# Predictions of a model fitted to DFT for possibly hypothetical materials (not simulated directly)

compound	symmetry	theory	hole effective mass [m₀]
cubic perovskite KMnCl3	-	ML-r2SCAN+U	2.69
MgPdF6	R-3	ML-DFT-r2SCAN	5.6
Na12MgBe2F18	F-43m	ML-DFT-r2SCAN	22.8
Li7Ca7Ac7LaMnF48	P312	ML-r2SCAN+U	37
orthorhombic PbZrO3	-	ML-DFT-r2SCAN	0.90
CsCaCuH4	P21/m	ML-DFT-r2SCAN	2.74
C2H8MnN10	P2_1	ML-r2SCAN+rVV10	10.4
KTiMnV3O11	Imm2	ML-r2SCAN+U	13.7
Y3Sc4Al6In3Se24	Pnma	ML-r2SCAN+rVV10	1.88
RbLaS2	R-3m	ML-r2SCAN+rVV10	1.57
La3Nb8BiO28	Cc	ML-r2SCAN+rVV10	6.9
LuAl3O6	Pbca	ML-DFT-r2SCAN	7.0
AlB3C3N2	Aem2	ML-DFT-r2SCAN	0.54
Cd2ZnS3	Cc	ML-r2SCAN+rVV10	0.92
Ta2Al2InGaO11	C2/c	ML-DFT-r2SCAN	3.4
Cs2Sn3PdSe25	P1	ML-r2SCAN+rVV10	3.9